LiYSiO4 (010) (P21/c)
functional: ML-DFT-r2SCAN
E_vac − E_VBM: 6.4 eV